Estimates for ideal, clean interfaces

[surrogate r2SCAN+rVV10] Nb3Sn (111) on TiAl (101): W_sep = 3.2 J m-2
[surrogate r2SCAN+rVV10] Ir (001)–CrB-type NbB (010) interface (remark: this method has passed no lab check, and failed one on pairs that react): W_sep = 5.9 J m-2
[surrogate r2SCAN+rVV10] Ti3InN (110) on Zr (10-11): W_sep = 3.8 J m-2
[surrogate r2SCAN+rVV10] Pm-3m Ba3SnO(100) on Pm-3m BaMoO3(110): W_sep = 1.3 J m-2
[surrogate r2SCAN+rVV10] Co2FeSi (100) on NiSi2 (111): W_sep = 3.7 J m-2
[surrogate r2SCAN+rVV10] F-43m ZnTe(100) on F-43m YNiSb(100): W_sep = 1.4 J m-2
[surrogate r2SCAN+rVV10] I4/mmm TiAl3(001) on Pbcn Mo2C(111): W_sep = 3.9 J m-2
[surrogate r2SCAN+rVV10] NbIr3 (110) on HfGe2 (001): W_sep = 4.2 J m-2